Surrogate-model predictions

formula & functional & remark & ideal work of separation (W$_{sep}$) [J m⁻²] \\
\hline
YPd$_{3}$(111)/Si(111) interface & ML-predicted r2SCAN+rVV10 & this method failed a lab check: work of separation & 3.02 \\
RhSi(111)/CuScO$_{2}$(10-10) interface & ML-predicted r2SCAN+rVV10 & this method failed a lab check: work of separation & 1.31 \\